monolayer Bi2Te3 on 1T-TaS2 was studied in ML-r2SCAN+rVV10 with HSE06 band edges (remark: this method failed a lab check), where its electron barrier equals 0.06 eV.

the Mg(0001)–single-layer Bi2Se3 interface was studied in ML-r2SCAN+rVV10 with HSE06 band edges (remark: this method failed a lab check), where its electron barrier equals -0.87 eV.